Properties predicted by machine learning for materials that may not exist (not simulated directly)

When amorphous AsSbTeSe (atomic ratio As:Sb:Te:Se = 24:4:57:15) is calculated with ML-r²SCAN+D3 (remark: a learned potential made the glass), the predicted gap without tail states is 1.02 eV.
We ran ML-r²SCAN+rVV10 on scandium triiodide (Cmcm) and found that its shear modulus is 10.5 GPa.
We ran ML-r2SCAN on Cs2CdSnO4 (I-4) (remark: without LO-TO splitting) and found that its highest zone-center phonon frequency is 673 cm⁻¹.
When FMnO3Ta (P-1) is calculated with ML-HSE06, the predicted band gap is 4.43 eV.
When largely disordered BeRu/a-Al2O3, interfacial oxygen 4.5 nm⁻² is calculated with ML-r2SCAN (remark: a learned potential made the glass; this method failed a lab check), the effective work function is 4.59 eV.
We ran ML-HSE06 on Se on Be's site in Be2SeS (P3m1) (remark: further charges may be stable) and found that its transition level above valence band (+1/0) is 0.94 eV.
When MnO4Sn (I-4m2) is calculated with ML-r2SCAN, the formation energy is -1.75 eV per atom.
We ran ML-r2SCAN on the (100) face of Au2GeZr (Fm-3m) and found that its surface energy is 0.82 J/m².